SrAcMgAsO6 (space group P4/nmm), neutral O vacancy, O-rich / ML-r2SCAN / defect formation energy 4.50 eV